Surrogate-model predictions

[surrogate r2SCAN+rVV10] hexagonal Ti(0001)/rhombohedral Pt3Te4(0001) junction: work of separation = 2.4 J/m²
[surrogate r2SCAN+rVV10] hexagonal LiO(0001)/hexagonal GaN(0001)A junction: work of separation = 1.8 J/m²
[surrogate r2SCAN+rVV10] cubic InAs(100)/cubic BaZrO3(100) junction: work of separation = 1.1 J/m²
[surrogate r2SCAN+rVV10] α-Li2O(111)/rhombohedral ZnSnF6(01-12) junction: work of separation = 0.4 J/m²
[surrogate r2SCAN+rVV10] Pbam Y4C5(010) on R-3m Ca2AsI(10-14) (remark: this method failed a lab check: work of separation): work of separation = 1 J/m²
[surrogate r2SCAN+rVV10] tetragonal V3B2(100)/cubic ZrN(100) junction: work of separation = 3.3 J/m²
[surrogate r2SCAN+rVV10] CsCl-type ErMg(110)/rhombohedral KLaO2(10-14) junction (remark: this method failed a lab check: work of separation): work of separation = 0.9 J/m²
[surrogate r2SCAN+rVV10] cubic LaTe(100)/orthorhombic YGe(111) junction: work of separation = 1.3 J/m²
[surrogate r2SCAN+rVV10] cubic ScAl3(100)/B2 TlCl(100) junction (remark: this method failed a lab check: work of separation): work of separation = 0.6 J/m²
[surrogate r2SCAN+rVV10] CrB-type NiB(010)/half-Heusler TaRuSb(110) junction (remark: this method failed a lab check: work of separation): work of separation = 2.8 J/m²
[surrogate r2SCAN+rVV10] tetragonal Y2BiO2(103)/CuAu-I-type MnPt(101) junction: work of separation = 1.8 J/m²
[surrogate r2SCAN+rVV10] tetragonal ZrSiSe(001)/tetragonal MoO2(100) junction: work of separation = 0.3 J/m²
[surrogate r2SCAN+rVV10] P6/mmm HfB2(10-11) on P4/mmm CoPt(001): work of separation = 4.3 J/m²
[surrogate r2SCAN+rVV10] orthorhombic Ti9Se2(010)/orthorhombic InI(111) junction (remark: this method failed a lab check: work of separation): work of separation = 1.2 J/m²
[surrogate r2SCAN+rVV10] face-centered cubic Rh(100)/loellingite FeAs2(001) junction (remark: this method failed a lab check: work of separation): work of separation = 3.9 J/m²
[surrogate r2SCAN+rVV10] orthorhombic SrHfO3(010)/orthorhombic Sb2Se3(100) junction: work of separation = 0.5 J/m²
[surrogate r2SCAN+rVV10] hexagonal MgB2(10-10)/hexagonal Dy(0001) junction: work of separation = 4.4 J/m²
[surrogate r2SCAN+rVV10] P6/mmm ThNi2(0001) on Pm-3m LaCd(111): work of separation = 3.2 J/m²
[surrogate r2SCAN+rVV10] cubic Mg2Ge(110)/rhombohedral CaCN2(01-12) junction: work of separation = 0.6 J/m²
[surrogate r2SCAN+rVV10] face-centered cubic Al(111)/trigonal NiTe2(0001) junction: work of separation = 0.9 J/m²
[surrogate r2SCAN+rVV10] trigonal Ti3O(10-10)/hexagonal GaN(10-10) junction (remark: this method failed a lab check: work of separation): work of separation = 3.2 J/m²
[surrogate r2SCAN+rVV10] double perovskite Ca3WO6(001)/hexagonal InN(10-10) junction: work of separation = 1.5 J/m²
[surrogate r2SCAN+rVV10] I4/mmm WSi2(110) on P4/nmm TaMoN(001): work of separation = 2.1 J/m²
[surrogate r2SCAN+rVV10] zinc-blende BN(110)/orthorhombic CaSO4(100) junction: work of separation = 0.5 J/m²